ML estimates for real and hypothetical materials.

With ML-DFT (r2SCAN), we obtain for Mg₃Lu on an a-ZrO₂ substrate (remark: a learned potential made the glass; this method failed a lab check) an EWF of 3.52 eV.

With ML-DFT (r2SCAN), we obtain for crystalline AlTc on amorphous Al2O3 (remark: a learned potential made the glass; this method failed a lab check) an EWF of 4.31 eV.

With ML-DFT (r2SCAN), we obtain for crystalline Zr₃PtN₄ on an a-Al₂O₃ substrate (remark: a learned potential made the glass; this method failed a lab check) an EWF of 4.10 eV.

Calculations on TaZr on an a-ZrO₂ substrate, with 2 O/nm² at the interface with ML-DFT (r2SCAN) (remark: a learned potential made the glass; this method failed a lab check) yield an EWF of 3.70 eV.